Approximate values from a learned model for materials that may not exist (not calculations)

Br4 K2 Sr1 (Pnma, #62) | ML-r2SCAN+rVV10 | electron DOS mass mde 0.38 m_0
Mg5S4Se (P3m1) | ML-r2SCAN+rVV10 | electron DOS mass mde 0.32 m_0
Ba2 Ca1 Mg3 O18 Sn6 (P2_1, #4) | ML-r2SCAN meta-GGA | electron DOS mass mde 0.33 m_0
As2 Cs6 Ge3 Pb4 Te4 (C2/m, #12) | ML-r2SCAN+rVV10 | electron DOS mass mde 0.84 m_0
C19H13BrO2 (P2_1, #4) | ML-r2SCAN+rVV10 | electron DOS mass mde 7.6 m_0
KYCu2O4 (P4/mmm) | ML-r2SCAN+U | electron DOS mass mde 3.1 m_0
Cd2 F17 Na1 Pb1 Si2 (P-1, #2) | ML-r2SCAN meta-GGA | electron DOS mass mde 0.98 m_0
ordered Sc0.5Ga0.5N (I-42d, #122) | ML-r2SCAN meta-GGA | electron DOS mass mde 1.14 m_0
Mn1 S4 Si1 Tl2 (I-42m, #121) | ML-r2SCAN meta-GGA | electron DOS mass mde 0.53 m_0
Mo2 O8 Pt1 (C2/c, #15) | ML-r2SCAN meta-GGA | electron DOS mass mde 2.10 m_0
Bi2 Na2 O4 (P3m1, #156) | ML-r2SCAN meta-GGA | electron DOS mass mde 0.74 m_0
Cr3 Mg2 O8 (P-1, #2) | ML-r2SCAN+U | electron DOS mass mde 5.4 m_0